This document contains no calculations or measurements, only machine-learned estimates of what each named method would give. Some random noise has been added.

[ML-estimated r2SCAN+rVV10] The interfacial work of separation for the Nb(110)/BaO-terminated BaTiO3(001) junction incorporating Cr impurities at 3.2e14 cm⁻² (remark: this method failed a lab check: a work of adhesion's change between two substrates) is about 1.43 J m-2.
Based on ML-estimated HSE06, the association energy (neutral defects, positive means attraction) for the (Sr_La + V_La) complex in hexagonal lanthanum oxide is estimated at about -0.4 eV.
Density functional theory with ML-estimated r²SCAN puts the interfacial dopant segregation energy for Al at an interstitial site at the plane of contact between HfO2 and Si(001) (remark: an idealized interface; a learned potential made the glass) at about -5.3 eV.
For a system consisting of an indium–rhenium defect pair (In_Si–Re_Ge) in zincblende Si0.5Ge0.5 (ordered arrangement of the alloy atoms), the ML-estimated HSE06 binding energy (positive if bound) for neutral defects is -0.1 eV.
According to ML-estimated r²SCAN, the best-site segregation energy (interface minus semiconductor interior) for Se occupying one Ge site at the junction of Al and Ge(001) (remark: an idealized interface) equals -2.3 eV.
According to ML-estimated r2SCAN+rVV10, the work of separation for RuAl(110)/W2C(101) with 5.9 atoms of Cl per square nanometre between film and substrate (remark: this method has passed no lab check, and failed one on pairs that react) equals about 0.59 J m-2.
Density functional theory with ML-estimated r²SCAN puts the energy of segregation (dopant at the optimal interface site minus dopant in the semiconductor) for an extra Hf atom between lattice sites at the interface of Si(001) with an overlayer of Sc3Si5 (remark: an idealized interface) at -1.5 eV.
The dopant segregation energy (best interface site relative to the semiconductor interior, negative if the interface is preferred) for a single Sb atom replacing Si at the interface of Si(001) with an overlayer of TiGa3 (remark: an idealized interface), according to ML-estimated r²SCAN, is -0.84 eV.
The entry for a layer of Sn(100) on a substrate of KCl(001) with 5.1 atoms/nm² of F sandwiched between them (remark: this method failed a lab check: a work of adhesion's change between two substrates) records the ML-estimated r2SCAN+rVV10 relaxed separation work (lower of the values for leaving the impurity on the film or on the substrate) as 0.3 J m-2.
Evaluating the minimum segregation energy (interface minus semiconductor interior, at the most favourable site) for N substituting for Si at the interface between Ta2AlC and Si(111) (remark: an idealized interface) with ML-estimated r²SCAN gives -3.0 eV.
For As_Zr-Znᵢ in monoclinic HfZrO₄ (Pc, No. 7, ordered arrangement of the alloy atoms), the ML-estimated HSE06 association energy (isolated defects minus complex) for neutral defects is about 2.59 eV.
